Output of a DFT surrogate (not calculations):

| Formula | Functional | Remark | Conduction band offset ΔEc (positive if lower in InAs) [eV] |
|---|---|---|---|
| indium arsenide/In0.5Ga0.5As0.5P0.5 heterostructure, coherently strained to (001)-oriented GaSb | ML-HSE06+SOC | this method failed a lab check | 0.3 |